Machine-learning estimates, not calculations

R-3m PdCoO2(0001) on Pnma SrZnO2(001) by ML-predicted r2SCAN+rVV10 (remark: this method failed a lab check: work of separation) => work of separation per unit area 2.1 J/m^2
film of NiAl(110) [Pm3̄m] on C(110) [Fd3̄m] by ML-predicted r2SCAN+rVV10 (remark: this method failed a lab check: work of separation) => work of separation per unit area 3.9 J/m^2
film of BeSe(111)A [F4̄3m] on K₂S₃(110) [Cmc2₁] by ML-predicted r2SCAN+rVV10 => work of separation per unit area 0.6 J/m^2
film of Ag₂MoO₄(111) [Fd3̄m] on ZrSe₂(0001) [P3̄m1] by ML-predicted r2SCAN+rVV10 => work of separation per unit area 0.5 J/m^2
film of Ni₃S₂(011̄2) [R32] on InP(110) [F4̄3m] by ML-predicted r2SCAN+rVV10 (remark: this method failed a lab check: work of separation) => work of separation per unit area 1.4 J/m^2
film of Sr₃SiO(100) [Pnma] on Sr₃BiN(110) [Pm3̄m] by ML-predicted r2SCAN+rVV10 => work of separation per unit area 1.7 J/m^2
film of Pd₂Si(0001) [P6̄2m] on YI₃(0001) [R3̄] by ML-predicted r2SCAN+rVV10 (remark: this method failed a lab check: work of separation) => work of separation per unit area 0.5 J/m^2
Hf(0001) coating on litharge-structured SnO(001) by ML-predicted r2SCAN+rVV10 (remark: this method failed a lab check: a work of adhesion's change between two substrates) => interface separation energy 1.6 J/m^2
film of Hf₃Ge₂(110) [P4/mbm] on Tm(101̄1) [P6₃/mmc] by ML-predicted r2SCAN+rVV10 => work of separation per unit area 3.3 J/m^2
Pm-3m YMg(110) on P42/mnm CrO2(100) by ML-predicted r2SCAN+rVV10 => work of separation per unit area 4.1 J/m^2
film of Ti₆O(0001) [P3̄1c] on CdZnTe₂(100) [P4̄m2] [zincblende (110)] by ML-predicted r2SCAN+rVV10 (remark: this method failed a lab check: work of separation) => work of separation per unit area 2.1 J/m^2
Fd-3m LiGa(110) on I4/mmm KAgO(101) by ML-predicted r2SCAN+rVV10 (remark: this method failed a lab check: work of separation) => work of separation per unit area 0.7 J/m^2